Values estimated by a neural network for known or invented materials

* amorphous Hf76Si13Sr11 oxide: ML-r2SCAN (remark: a learned potential made the glass) static dielectric constant 15.7
* amorphous Mg49Ba27Hf14Ga10 oxide: ML-r2SCAN (remark: a learned potential made the glass) static dielectric constant 13.4
* amorphous 70.4GeO2-23.5Al2O3-6.2CaO (mol%): ML-r2SCAN (remark: a learned potential made the glass) static dielectric constant 7.9
* amorphous Al71Hf17Sb12 oxide: ML-r2SCAN (remark: a learned potential made the glass) static dielectric constant 11.2
* amorphous Sb5Se77S18: ML-r2SCAN (remark: a learned potential made the glass) static dielectric constant 8.5
* amorphous 66Ta2O5-28.2La2O3-5.8CaO (mol%): ML-r2SCAN (remark: a learned potential made the glass) static dielectric constant 19.7
* amorphous Si52C16H32 (density 1.978 g/cm³): ML-r2SCAN (remark: a learned potential made the glass) static dielectric constant 10.9
* amorphous Ga53Si12Ge6Se29: ML-r2SCAN (remark: a learned potential made the glass) static dielectric constant 16.8
* amorphous 56BaO-14.3Al2O3-29.7HfO2 (mol%): ML-r2SCAN (remark: a learned potential made the glass) static dielectric constant 13.7
* amorphous Sb51As25S24: ML-r2SCAN (remark: a learned potential made the glass) static dielectric constant 32.0
* amorphous 75Ga2O3-25Al2O3 (mol%): ML-r2SCAN (remark: a learned potential made the glass) static dielectric constant 10.6
* amorphous Hf92Al5Zr3 oxide: ML-r2SCAN (remark: a learned potential made the glass) static dielectric constant 18.9